Estimates for ideal, clean interfaces

Within ML-estimated r²SCAN+rVV10, Pm-3m LaMg(100)/P63/mcm Hf5Si3(0001) is found to have an interfacial work of separation of 2.49 J m-2. Pm-3m CuAu3(110)/Fm-3m LuN(100) was studied in ML-estimated r²SCAN+rVV10 (remark: this method failed a lab check: work of separation), where its interfacial work of separation equals 1.67 J m-2. Within ML-estimated r²SCAN+rVV10, P6/mmm TiB2(0001)/P6/mmm HfB2(10-11) is found to have an interfacial work of separation of 4.69 J m-2. Within ML-estimated r²SCAN+rVV10, P6/mmm NbAu2(10-10) on Fm-3m Ir2P(110) is found to have an interfacial work of separation of 4.43 J m-2. P21 HfZrO4(10-2) [ferroelectric hafnia (210)]/Pmc21 ScAlN2(100) [wurtzite (11-20)] was studied in ML-estimated r²SCAN+rVV10, where its interfacial work of separation equals 1.97 J m-2. Within ML-estimated r²SCAN+rVV10, Ru(0001) on Al2O3(0001) (corundum structure) (remark: this method failed a lab check: a work of adhesion's change between two substrates) is found to have an interfacial work of separation of 1.17 J m-2. P63/mmc Ti3SiC2(0001)/Fm-3m ZrB12(111) was studied in ML-estimated r²SCAN+rVV10, where its interfacial work of separation equals 8.38 J m-2. Fm-3m ErSb(100)/F-43m ScPdSb(100) was studied in ML-estimated r²SCAN+rVV10 (remark: this method failed a lab check: work of separation), where its interfacial work of separation equals 1.84 J m-2. Fm-3m NaBr(100)/Fd-3m ZnAl2O4(100) was studied in ML-estimated r²SCAN+rVV10, where its interfacial work of separation equals 0.87 J m-2. the Sb(0001)–Sc-terminated ScB2(11−21) (aluminium diboride type) interface was studied in ML-estimated r²SCAN+rVV10 (remark: this method has passed no lab check, and failed one on pairs that react), where its interfacial work of separation equals 1.36 J m-2. Within ML-estimated r²SCAN+rVV10, Pm-3n Nb3Pt(100) on Pm-3m Ti3AlC(100) is found to have an interfacial work of separation of 4.13 J m-2. Pnma TiSi(001)/P-3m1 SnS2(0001) was studied in ML-estimated r²SCAN+rVV10 (remark: this method failed a lab check: work of separation), where its interfacial work of separation equals 1.81 J m-2. Ni(001) on SrMoO4(112) (scheelite structure) was studied in ML-estimated r²SCAN+rVV10 (remark: this method failed a lab check: a work of adhesion's change between two substrates), where its interfacial work of separation equals 1.11 J m-2. P63/mmc Ti2GaC(0001)/I4/mcm Ir3Si(101) was studied in ML-estimated r²SCAN+rVV10, where its interfacial work of separation equals 6.21 J m-2. Within ML-estimated r²SCAN+rVV10, P63/mmc Zr(10-11) on Fm-3m ZrC(100) is found to have an interfacial work of separation of 3.05 J m-2. Fm-3m Rh(110)/F-43m InAs(110) was studied in ML-estimated r²SCAN+rVV10 (remark: this method failed a lab check: work of separation), where its interfacial work of separation equals 2.77 J m-2. Within ML-estimated r²SCAN+rVV10, R-3m LiRhO2(0001)/R-3m MgAl2Se4(0001) is found to have an interfacial work of separation of 0.36 J m-2. Within ML-estimated r²SCAN+rVV10, P63/mmc Ru(0001)/P-3m1 SrMg2Sb2(10-11) (remark: this method failed a lab check: work of separation) is found to have an interfacial work of separation of 1.79 J m-2. Within ML-estimated r²SCAN+rVV10, Pm-3m Na3OCl(110)/P42/ncm AuI(001) is found to have an interfacial work of separation of 0.37 J m-2. Within ML-estimated r²SCAN+rVV10, P6222 NbGe2(0001) on Pnma MoGe2(100) is found to have an interfacial work of separation of 2.59 J m-2. R-3 ScCl3(0001)/P42/nmc ZrO2(101) was studied in ML-estimated r²SCAN+rVV10, where its interfacial work of separation equals 0.32 J m-2. P63/mmc Cd(0001) on Pnma Ru2Si(001) was studied in ML-estimated r²SCAN+rVV10, where its interfacial work of separation equals 2.14 J m-2. Fm-3m NbN(100) on P42/n Hf3Ge(100) was studied in ML-estimated r²SCAN+rVV10, where its interfacial work of separation equals 2.99 J m-2. P6/mmm ScB2(11-20)/P63/mmc NiSb(10-10) was studied in ML-estimated r²SCAN+rVV10, where its interfacial work of separation equals 2.05 J m-2.